Machine-learning estimates, not calculations

When the orthorhombic zinc germanium nitride (100)/t-HfO<sub>2</sub>(101) interface is calculated with ML-r2SCAN+rVV10, the work of separation (WoS) is 1.87 J/m2.

When the cubic lanthanum dihydride (110)/cubic barium stannate (100) interface is calculated with ML-r2SCAN+rVV10 (remark: this method failed a lab check: work of separation), the work of separation (WoS) is 2.8 J/m2.

We ran ML-r2SCAN+rVV10 on the tetragonal germanium dioxide (100)/cubic barium zirconate (110) interface and found that its work of separation (WoS) is 1.68 J/m2.

We ran ML-r2SCAN+rVV10 on R-3m Bi(01-12) on Pm-3m NdZn(110) and found that its work of separation (WoS) is 1.68 J/m2.

We ran ML-r2SCAN+rVV10 on the trigonal silver subfluoride (10-10)/cubic lead sulfide (110) interface (remark: this method failed a lab check: work of separation) and found that its work of separation (WoS) is 0.91 J/m2.

When the cubic iridium(100)/orthorhombic Ca<sub>2</sub>Ga<sub>2</sub>O<sub>5</sub>(110) interface is calculated with ML-r2SCAN+rVV10 (remark: this method failed a lab check: work of separation), the work of separation (WoS) is 1.45 J/m2.

We ran ML-r2SCAN+rVV10 on the marcasite-type nickel diantimonide (110)/hexagonal aluminum diboride (10-11) interface and found that its work of separation (WoS) is 2.01 J/m2.

When Cmc21 HfGeTe4(010) on Pmc21 ScAlN2(110) [wurtzite (10-10)] is calculated with ML-r2SCAN+rVV10, the work of separation (WoS) is 0.43 J/m2.

When Imm2 Cu2SnTe3(010) on Fm-3m HfC(100) is calculated with ML-r2SCAN+rVV10, the work of separation (WoS) is 0.85 J/m2.

We ran ML-r2SCAN+rVV10 on Rh(111) on TiSi2(010) (C54 structure) (remark: this method has passed no lab check, and failed one on pairs that react) and found that its interfacial cleavage energy is 4.66 J/m2.

When the rhombohedral lanthanum aluminate (01-12)/normal spinel magnesium indium sulfide (100) interface is calculated with ML-r2SCAN+rVV10, the work of separation (WoS) is 1.11 J/m2.

We ran ML-r2SCAN+rVV10 on the zircon gadolinium vanadate (100)/cubic lead telluride (110) interface and found that its work of separation (WoS) is 0.64 J/m2.

When P63/mmc Ru(0001) on R-3m TlBiS2(10-11) is calculated with ML-r2SCAN+rVV10 (remark: this method failed a lab check: work of separation), the work of separation (WoS) is 2.04 J/m2.

We ran ML-r2SCAN+rVV10 on the bct indium(101)/tetragonal tungsten disilicide (110) interface and found that its work of separation (WoS) is 1.85 J/m2.

When the orthorhombic strontium pyroniobate (010)/β-Mg<sub>2</sub>Si(110) interface is calculated with ML-r2SCAN+rVV10, the work of separation (WoS) is 0.72 J/m2.

We ran ML-r2SCAN+rVV10 on the cubic scandium monoselenide (100)/cubic yttrium dihydride (111) interface and found that its work of separation (WoS) is 0.87 J/m2.

We ran ML-r2SCAN+rVV10 on Fm-3m Pt(100) on I-43d Y2C3(100) and found that its work of separation (WoS) is 3.93 J/m2.

When Im-3m Mo(110) on P63/mmc Tb(10-11) is calculated with ML-r2SCAN+rVV10, the work of separation (WoS) is 3.23 J/m2.

We ran ML-r2SCAN+rVV10 on the tetragonal Zr<sub>3</sub>Te(110)/A15 tungsten(110) interface and found that its work of separation (WoS) is 5.05 J/m2.

We ran ML-r2SCAN+rVV10 on CuZn(110) on C-ended WC(0001) (tungsten carbide structure) (remark: this method has passed no lab check, and failed one on pairs that react) and found that its interfacial cleavage energy is 4.02 J/m2.

When the orthorhombic magnesium tetraboride (100)/hexagonal lanthanum fluoride selenide (0001) interface is calculated with ML-r2SCAN+rVV10, the work of separation (WoS) is 1.09 J/m2.

We ran ML-r2SCAN+rVV10 on the cubic LaZn(110)/D8m pentatungsten trisilicide (101) interface and found that its work of separation (WoS) is 3.05 J/m2.

We ran ML-r2SCAN+rVV10 on cobalt aluminide (110)/Sn-terminated zirconium tin carbide (0001) (remark: this method has passed no lab check, and failed one on pairs that react) and found that its interfacial cleavage energy is 2.88 J/m2.

When P6/mmm NbAu2(11-20) on I4/mcm Hf2Si(101) is calculated with ML-r2SCAN+rVV10, the work of separation (WoS) is 3.76 J/m2.